Machine-learning estimates, not calculations

estimated r2SCAN gives Pd interstitial in charge state +1 in InGaAs2 (ordered zinc-blende) a migration barrier of 0.28 eV.
ML-HSE06 gives the 1NN complex of Be occupying one Si site with the C_N substitutional defect in sinoite (Si2N2O) (remark: shallow levels aren't counted) a ε(+2/+1) − E_V of 0.9 eV.
ML-HSE06 gives F on Te's site next to Fe on Cd's site in zinc-blende CdTe a binding energy of the pair in charge state -1 of 0.28 eV.
ML-predicted r2SCAN gives the 0 state of mobile interstitial Mn in zinc-blende InP a migration enthalpy of 0.6 eV.